tetragonal MoSi2(101) deposited on Tb2O2Se(0001) [P-3m1] by ML-r2SCAN+rVV10 with HSE06 band edges (remark: this method failed a lab check; 4f levels left out) -> electron barrier 1.17 eV
Ba2Sr(HPO4)2(H2PO4)2(011) surface [No. 14], from the bulk band edges by ML-DFT-HSE06 -> ionization potential 7.66 eV
In0.1875Al0.6875Ga0.125As0.375P0.625/In0.5Al0.25Ga0.25As grown on In0.25Ga0.75As(110) by ML-HSE06 with spin–orbit coupling (remark: this method failed a lab check) -> electron barrier from the first layer into the second -0.28 eV
PtTe2 monolayer/As(0001) interface by ML-r2SCAN+rVV10 with HSE06 band edges (remark: this method failed a lab check) -> electron barrier 0.44 eV
RaZrTe3 [Pnma], temperature: 300 by ML-r2SCAN+rVV10 -> mean lattice thermal conductivity with one isotope of each element at 300 K by the Boltzmann equation in r2SCAN 0.91 W/(m K)
Y2Mg3Ge(10-14) surface [No. 166] by ML-DFT-r2SCAN -> surface energy 1.05 J/m²
TaCo4Be3 [P4/mmm], (103) surface by ML-DFT-r2SCAN -> work function 4.62 eV
AgSnVO5 [C2/c] by ML-DFT-r2SCAN -> hole mass 6.4 m_e
normal spinel MgIn2S4(100)/cubic CaS(100) heterojunction, fit 2 by ML-r2SCAN+rVV10 with HSE06 band edges -> valence offset (film less substrate) -0.91 eV
CaV2Ru2O10 [No. 2] by ML-r2SCAN+U -> energy of formation -2.04 eV per atom
silver gallium oxide (AgGaO2) [No. 194] by ML-r2SCAN+U+rVV10 -> energy of formation -1.47 eV per atom
Zr3SnO8 [No. 115] by ML-DFT-r2SCAN -> bulk modulus 195 GPa
In0.125Ga0.875As0.6875P0.3125/In0.25Al0.6875Ga0.0625As0.875P0.125 grown on GaAs(001) by ML-HSE06 with spin–orbit coupling (remark: this method failed a lab check) -> electron barrier from the first layer into the second 0.16 eV
TiAl(101)/LaScO3(100) by ML-r2SCAN+rVV10 with HSE06 band edges -> electron barrier 1.50 eV
Ni12Al3As(110) surface [No. 123] by ML-RPBE -> adsorption energy of CH3 by RPBE 0.47 eV
La3RhSiSe7 [No. 173], Zr atom occupying a La lattice site (Zr_La) by ML-r2SCAN+rVV10 with HSE06 band edges (remark: further charges may be stable) -> transition level above valence band (+1/0) 1.35 eV
Nb2VSe6(01-1) surface [No. 2] by ML-r2SCAN+rVV10 -> surface energy 0.23 J/m²
Zr3NiOs2Ga3 [No. 189] by ML-DFT-r2SCAN -> plasma frequency 3.24 eV
Ca6Mg2SnTe9 [No. 68] by ML-r2SCAN+rVV10 -> energy of formation -1.52 eV per atom
TlBa2PaO6 [P21/m] by ML-DFT-r2SCAN -> static permittivity 28.9
crystalline Ti3V gate electrode on ZrO2 by ML-DFT-r2SCAN (remark: a learned potential made the glass) -> unrelaxed work of separation 4.89 J/m²
Ti4Mn2BeZnGe2O14 [No. 2] by ML-DFT-r2SCAN (remark: without LO-TO splitting) -> top optical phonon 840 cm⁻¹
RaMn3Be12GeS18 [No. 82] by ML-r2SCAN and HSE06 -> static permittivity 8.6
C19H15ClO2 [P-1] by ML-DFT-HSE06 -> predicted band gap 3.48 eV